Surrogate-model predictions

tetragonal MoO2 (001) on top of cubic CsPbF3 (100) by ML-estimated r2SCAN+rVV10 (remark: this method failed a lab check: work of separation) => work of separation (WoS) 1.3 J/m2
In (101)/BaSO4 (100) by ML-estimated r2SCAN+rVV10 (remark: this method failed a lab check: a work of adhesion's change between two substrates) => interfacial cleavage energy 0.4 J/m2
hexagonal AuSn (10-11) on top of fcc Pt (110) by ML-estimated r2SCAN+rVV10 => work of separation (WoS) 3.2 J/m2
P4/mmm PdHg(101) on P63/mmc Tm(0001) by ML-estimated r2SCAN+rVV10 => work of separation (WoS) 3.2 J/m2
cubic NaBr (100) on top of monoclinic SrBi2O4 (100) by ML-estimated r2SCAN+rVV10 => work of separation (WoS) 0.3 J/m2
half-Heusler TaRuSb (110) on top of rhombohedral RbHoSe2 (10-14) by ML-estimated r2SCAN+rVV10 => work of separation (WoS) 1 J/m2
Pm-3m Pd3Sn(110) on P4/mmm SrNb4O6(001) by ML-estimated r2SCAN+rVV10 => work of separation (WoS) 1.6 J/m2
cubic ZrRh3 (100) on top of tetragonal PaAs2 (001) by ML-estimated r2SCAN+rVV10 => work of separation (WoS) 4.5 J/m2
marcasite-type NiSb2 (010) on top of anti-ThCr2Si2-type La2BiO2 (101) by ML-estimated r2SCAN+rVV10 => work of separation (WoS) 1 J/m2
fcc Cu (100) on top of orthorhombic MoO3 (100) by ML-estimated r2SCAN+rVV10 (remark: this method failed a lab check: work of separation) => work of separation (WoS) 1.1 J/m2
rhombohedral CuAlO2 (11-20) on top of hexagonal MoSe2 (0001) by ML-estimated r2SCAN+rVV10 => work of separation (WoS) 0.5 J/m2
monoclinic Co2Al9 (101) on top of orthorhombic CuSbS2 (001) by ML-estimated r2SCAN+rVV10 (remark: this method failed a lab check: work of separation) => work of separation (WoS) 1.7 J/m2